None of the values below was calculated or measured; each is a machine-learned estimate of what the named method would yield. Some random noise has been added.

Going by estimated HSE06 hybrid DFT, the binding energy of the complex (neutral pair from neutral constituents, energy cost of separating the pair) for a Se_Si-Te_Si pair in Si should be about 1.65 eV.
Within the estimated r2SCAN+rVV10 approximation, the work of adhesion (energy per area to part the interface into relaxed surfaces, leaving the impurity where the energy is lower) for rock salt-type TaN (001) covered first with 2.1e14 atoms/cm² of manganese and then with Cu (001) (remark: this method has passed no lab check, and failed one on pairs that react) takes the value 3.4 J/m2.
When the Sn (100)/W-ended W₂B (001) junction incorporating hydrogen at an areal density of 7.0 nm^-2 (remark: this method has passed no lab check, and failed one on pairs that react) is treated with estimated r2SCAN+rVV10, the separation energy per unit area (after relaxation, impurity kept on the side that minimizes the energy) is 2.11 J/m2.
Turning to the Al₂Hf₂O₇/Si (001) heterointerface hosting an extra scandium atom between lattice sites (remark: an idealized interface; a learned potential made the glass), the estimated r2SCAN meta-GGA segregation energy (minimum dopant energy over interface sites minus its energy within the semiconductor) amounts to -3.5 eV.
System: the Pb (111)/B-ended VB₂ (0001) interface after the addition of an amount of oxygen equivalent to 0.86 ML (remark: not checked against measurements); functional: estimated r2SCAN meta-GGA; work of separation (relaxed separated slabs minus the joined interface, per unit area, with the impurity on its preferred side): 0.61 J/m2.
The estimated HSE06 hybrid DFT number for the binding energy (positive if they attract) (between neutral defects) of a defect pair of an interstitial Fe atom and a vacancy on the As sublattice (Fe_i–V_As) in zinc blende GaAs is about 2.5 eV.
For reference, the estimated HSE06 hybrid DFT binding energy of the added interstitial for the Zr_i defect bound to the vacancy-centred Si3V cluster in diamond-cubic germanium (remark: all defects neutral) is about 3.41 eV.
